Estimates, from a fitted model

Columns: ML-estimated volume per atom V₀ [Å^3]; ML-estimated thermal conductivity κ [W/(m K)]; ML-estimated formation enthalpy [eV/atom]; ML-estimated bulk modulus [GPa]
Cs2HgGe3S8, 28 0.63 -0.75 20.4
SrMgSi2O6, 11.6 4.24 -3.3 104
Cs3H2NO7S2, 17.5 0.67 -1.6 19.8
NaYP2H4CO7 (space group P21/c), 11.1 1.61 -2.0 39.6
GaCsI3, 44 0.401 -1.1 11.6
Ho5SiO5, 16.5 2.64 -3.2 123
Cs2SiS4, 32 0.74 -1.2 14.9
Au2CuRb, 25 25.1 -0.14 40.3
Pt2SnHo, 19.6 21.1 -1.0 140
Fe2Nd5Si6, 21 2.21 -0.74 89
Fe7Sr2K7F32, 15.1 2.14 -3.0 41.9
Zn2BeO3, 10.1 14.8 -2.2 159
Gd4MnS6O, 20 1.32 -2.3 82
Sn7H5OsBr2O2, 20 1.11 -0.53 30.2
BiK, 39 4.20 -0.44 16.6
SmB1.98Ge0.02Ru3, 13.2 17.8 -0.46 218